Estimated by a model fitted to DFT

| formula | system | method | binding energy with pair and constituents neutral [eV] |
|---|---|---|---|
| monoclinic HfO2 | N_O substitution beside a Cd_Hf substitution | ML-HSE06 | 3.07 |